ML estimates for known or invented materials:

Task: estimate the ML-r2SCAN+rVV10 with HSE06 band edges result for rutile RuO2(100) on rhombohedral GeSb2Te4(0001) (remark: this method failed a lab check).
Answer: electron injection barrier 0.36 eV

Q: What does ML-r2SCAN+rVV10 with HSE06 band edges give for the B-type pentoxide-type Ta2O5(110)–Pt3Sn(111) interface?
A: The electron injection barrier is 2.31 eV.

Q: What does ML-HSE06 give for a-Si0.76Ta0.24O1.196N0.616 (remark: a learned potential made the glass)?
A: The estimated bandgap with tail states is 3.30 eV.

Q: What does an ML model of a learned potential give for a-As15Bi8Te68Se9?
A: The density (d) is 5.61 g/cc.